According to ML-r2SCAN+rVV10, HfO₂-SiO₂-Al₂O₃ glass (molar ratio 58.9:35.8:5.3) (remark: a learned potential made the glass) has a Young's modulus of 111 GPa.
According to ML-DFT (r2SCAN), Fe₇₇P₁₂Si₁₁ glass (remark: a learned potential made the glass; the modulus is about 15% above a fully relaxed glass's) has a Young's modulus of 152 GPa.
At the ML-r2SCAN+rVV10 level, In₂O₃-ZnO-GeO₂ glass (molar ratio 51.5:28.8:19.7) (remark: a learned potential made the glass) shows a Young's modulus of 102 GPa.
At the ML-r2SCAN+rVV10 level, amorphous Hf41Si32Ta16Sc11 oxide (remark: a learned potential made the glass) shows a Young's modulus of 101 GPa.
At the ML-r2SCAN+rVV10 level, La₅₇Ge₃₈Sn₅ glass (remark: a learned potential made the glass) shows a Young's modulus of 47 GPa.
According to ML-r2SCAN+rVV10, SiO₂-Li₂O glass (molar ratio 91.9:8.1) (remark: a learned potential made the glass) has a Young's modulus of 67 GPa.
At the ML-DFT (r2SCAN) level, Co₇₇P₁₉B₄ glass (remark: a learned potential made the glass; the modulus is about 15% above a fully relaxed glass's) shows a Young's modulus of 165 GPa.
At the ML-DFT (r2SCAN) level, amorphous Ni56Fe29P15 (remark: a learned potential made the glass; the modulus is about 15% above a fully relaxed glass's) shows a Young's modulus of 127 GPa.